# Machine-learning estimates for materials that may not exist (not first-principles results)

We ran ML-DFT-r2SCAN on Cd5Hg10Se6S4 (Cmcm) and found that its bulk resistivity at room temperature is 83 μΩ·cm.

We ran ML-DFT-r2SCAN on TiCo2/Si(111), with Cl segregated at the interface and found that its interface energy is -0.09 J/m^2.

When ordered Cs0.5Li0.5TaO2 (R-3m) is calculated with ML-DFT-r2SCAN, the formation energy from the elements is -2.34 eV atom⁻¹.

When a neutral Se vacancy in Nb5Se2S2 (C2/m) (Se-rich) is calculated with ML-r2SCAN+rVV10, the formation energy E_f is 3.43 eV.

When Rb2Te5Ti (I4/mcm) is calculated with ML-r2SCAN+rVV10, the incompressibility is 20.1 GPa.

When Cr3P8Sm (C2/m) is calculated with ML-DFT-r2SCAN, the formation energy from the elements is -0.52 eV atom⁻¹.

When AgGaSe3Zn (Cm) is calculated with ML-DFT-r2SCAN, the average electron effective mass is 0.109 m_e.

When a Pb(111)/LiF(001) stack is calculated with ML-r2SCAN+rVV10 with HSE06 band edges, the n-type SBH is 6.00 eV.

When bilayer TiSe2 is calculated with ML-r2SCAN+rVV10 (remark: this method failed a lab check), the work of separation is 0.329 J/m^2.

We ran ML-r2SCAN+rVV10 on the Co2F18Fe2MoRb3(10-2) surface (P21/c) and found that its E_vac − E_VBM is 5.17 eV.

We ran an ML model of the study of adsorption in HSE06+D4 (starting from r2SCAN's structures) on the (101) surface of WNi12Zn3 (P4/mmm) and found that its ΔE_ads(CO) at the HSE06-D4 level is -2.42 eV.

When the In0.0625Al0.8125Ga0.125As0.3125Sb0.6875/In0.4375Al0.5625As0.9375Sb0.0625 interface grown on InP(001) is calculated with ML-HSE06 with spin–orbit coupling (remark: this method failed a lab check), the VBM of In0.0625Al0.8125Ga0.125As0.3125Sb0.6875 relative to In0.4375Al0.5625As0.9375Sb0.0625 is 0.51 eV.

When the In0.125Al0.6875Ga0.1875N/AlGaN (Al content 25%) interface grown on GaN(0001) is calculated with ML-HSE06 with spin–orbit coupling (remark: this method failed a lab check), the CBM of Al0.25Ga0.75N relative to In0.125Al0.6875Ga0.1875N is -0.11 eV.

We ran ML-r2SCAN+rVV10 on the MgNa2Se4Si(110) surface (I-42m) and found that its specific surface energy is 0.43 J/m^2.

When the Ca2P2Zn(130) surface (Cmc21) is calculated with ML-RPBE, the O adsorption energy (RPBE) is -0.06 eV.

When Dy3Ga10Ni19 (Ama2) is calculated with ML-DFT-r2SCAN, the plasma frequency ωp is 2.31 eV.

When technetium in nickel at 400 K is calculated with ML-DFT-r2SCAN, the ΔG_seg (bulk → GB) is -0.23 eV.

When Br8Ga2Pb (C2/m) is calculated with ML-r2SCAN+rVV10, the effective hole mass is 3.12 m_e.

We ran ML-r2SCAN+rVV10 on H5N3OTl6 (P21/c) and found that its average electron effective mass is 0.38 m_e.

We ran ML-DFT-r2SCAN on Cu5MgZn2 (P4/mmm) and found that its plasma frequency ωp is 8.65 eV.

When Co2CuSiV2 (P1) is calculated with ML-DFT-PBEsol, the incompressibility is 225 GPa.

When the As2Ba2OZn2(001) surface (I4/mmm) is calculated with ML-r2SCAN+rVV10, the E_vac − E_VBM is 2.03 eV.

We ran ML-r2SCAN+rVV10 with HSE06 band edges on monolayer MoSe2/Fe(110) (remark: this method failed a lab check) and found that its n-type SBH is 0.79 eV.

We ran ML-r2SCAN+rVV10 with HSE06 band edges on cubic LaS(100)/cubic Ge(111) (remark: this method failed a lab check) and found that its n-type SBH is 0.77 eV.